Estimates, from a fitted model

For each compound: ML-estimated band gap [eV]; ML-estimated volume per atom [Å³ per atom]; ML-estimated Debye temperature [K]; ML-estimated elastic modulus [GPa]; ML-estimated highest phonon frequency [cm⁻¹]
Cd2HgS5 (Pnma): 1.97, 22.5, 201, 48.7, 386
OsS1.96Se0.04: 2.01, 14.89, 443, 324, 482
SnMo2O8: 3.47, 15.31, 325, 70, 997
CdSb2: 0.58, 31.0, 175, 42.6, 183
Co2CdO4: 1.71, 10.40, 439, 169, 659
Bi4BrN3O4: 1.88, 16.85, 209, 80, 905
BiFeC3O9Cl3: 2.42, 16.74, 251, 36.9, 1593
CsSnCl1.4Br1.6: 2.21, 36.4, 148, 23.9, 114
Ag2.4P0.25Se0.75: 0.78, 19.45, 162, 45.7, 305
Rb0.85Cs0.15Br: 6.79, 41.4, 133, 16.9, 100
ErTeO3F: 4.17, 14.95, 275, 79, 759
K3NdAs2O8: 5.19, 15.95, 344, 68, 886
Er(AlS2)3: 3.05, 20.8, 341, 76, 489
Ni2SiS0.08O3.92: 4.22, 9.71, 665, 228, 907
OsRbS: 1.02, 25.4, 176, 49.3, 432
GdLuIr2O7: 0.57, 12.02, 359, 192, 704
TmNbFe4P4O18: 2.19, 12.18, 500, 128, 1171
Lu0.2Nd0.8VO4: 3.56, 14.13, 396, 122, 888
La2SnI2: 0.45, 39.8, 152, 32.6, 152
La2Ag4Pd3N12O24: 2.21, 14.01, 229, 34.1, 1434
ZnSi0.7Ge0.3As2: 1.56, 21.8, 340, 108, 403
Tl2TeSe1.2S1.8: 1.34, 28.3, 142, 29.1, 324
KTbP4O12: 7.46, 13.49, 419, 71, 1232
CaSi2SrTe6: 1.28, 32.4, 173, 33.2, 451